Estimated by a model fitted to DFT

* 4H-carborundum, Al atom occupying a Si lattice site complexed with an Au atom occupying a Si lattice site: ML-HSE06 pairing energy for neutral pair from neutral constituents (> 0 is attractive) 0.49 eV
* wurtzite aluminium nitride, antisite Al on the N sublattice complexed with an As atom occupying a N lattice site: surrogate HSE06 (remark: shallow levels aren't counted) (+2/+1) CTL above the VBM 2.86 eV
* monoclinic hafnium(IV) oxide, As atom occupying an O lattice site complexed with a Zr atom occupying a Hf lattice site: ML-predicted HSE06 (remark: shallow levels aren't counted) (+5/+3) CTL above the VBM 1.69 eV
* aluminum(III) oxide (C2/m, #12), diffusion of interstitial Si, θ-phase, q = +2: ML-r2SCAN migration barrier 0.88 eV